This document contains no calculations or measurements, only machine-learned estimates of what each named method would give. Some random noise has been added.

The relaxed work of separation (cost per unit area of detaching the film, with the impurity on the more favourable face) for LiNbO3(11-20) (lithium niobate structure) covered first with 4.9e14 Mn atoms per square centimetre and then with In(101) (remark: not checked against measurements), according to estimated r2SCAN, is 0.45 J/m2.
The entry for the Co(0001)/fluorite-type ThO2(111) junction incorporating an amount of O equivalent to 1/4 ML (remark: not checked against measurements) records the estimated r2SCAN impurity-modified work of separation as about 1.0 J/m².
Turning to Zn on a host lattice site at the interface of Si(111) with an overlayer of LaGe (remark: an idealized interface), the estimated r2SCAN segregation energy (minimum dopant energy over interface sites minus its energy within the semiconductor) amounts to -1.00 eV.
For reference, the estimated r2SCAN film-substrate work of separation (including relaxation, with the impurity remaining on the surface where it is more stable) for Sn(100) on wurtzite-type GaN(10-10) with P at a dose of 1.0e15 cm^-2 trapped beneath the film (remark: not checked against measurements) is 0.4 J/m2.
Estimated HSE06 binding energy (drop in energy from two distant neutral defects to one neutral pair) for a vacancy left by a missing O atom adjacent to the C_O substitutional defect in wurtzite BeO: 1.82 eV.
Result for the complex formed when B at an interstitial site joins the GeV complex in silicon (remark: all defects neutral), estimated HSE06 level, interstitial trapping energy: about 7.4 eV.
Entry for Mg occupying one Si site at the Si(111) face beneath a layer of Pt2Si (ThH2 type) (remark: an idealized interface): estimated r2SCAN interfacial dopant segregation energy = -1.7 eV.
Turning to Co on Ge(110) with B on the Ge sublattice at the interface (remark: an idealized interface), the estimated r2SCAN segregation energy (dopant energy at the best interface site minus that inside the semiconductor) amounts to about -1.44 eV.
The table lists the estimated r2SCAN relaxed work of separation for Re(0001)/MgWO4(-111) (wolframite structure) with B at a coverage of 0.79 ML between film and substrate (remark: not checked against measurements) as 1.2 J/m2.
For the relaxed work of separation (cost per unit area of detaching the film, with the impurity on the more favourable face) of Au(001) on RuSi(110) (caesium chloride structure) with B impurities at 8.4e14 cm⁻² where the two meet (remark: this method has passed no lab check, and failed one on pairs that react), estimated r2SCAN+rVV10 yields 2.5 J/m2.
Estimated r2SCAN+rVV10 interfacial work of separation for Ti-ended Mn5Si3-type Ti5Si3(0001) coated with Nb(110), with 2.8 atoms of F per square nanometre at the boundary (remark: this method has passed no lab check, and failed one on pairs that react): 2.5 J/m2.
Estimated neutral-pair binding energy for the first-neighbour pair formed by Mo at an interstitial site and a vacant Zn site in zinc-blende ZnTe (estimated HSE06): 3.5 eV.
Evaluating the relaxed work of separation for the Bi(0001)/calcium hexaboride-type YB6(111) boundary decorated with 6.1 atoms of H per square nanometre (remark: this method has passed no lab check, and failed one on pairs that react) with estimated r2SCAN+rVV10 gives about 0.50 J/m².
With the estimated HSE06 functional, the pairing energy (isolated neutral defects minus neutral pair, positive if bound) for the first-neighbour pair formed by the Se_As substitutional defect and a single B atom replacing Ga in InGaAs2 (P-4m2) works out to 0.3 eV.
For the total neutral-cluster binding energy for the vacancy-centred AlAs3V cluster in silicon, the estimated HSE06 value is about 6.1 eV.
